Machine-learning estimates for materials that may not exist:

Ti4CoIn3 (P4/mmm, #123) / ML-r²SCAN / mass per unit volume 7.0 g/cc
Tl6ICl5 (C2/m, #12) / ML-r2SCAN+rVV10 shifted to the HSE06 gap / birefringence Δn at long wavelengths 0.003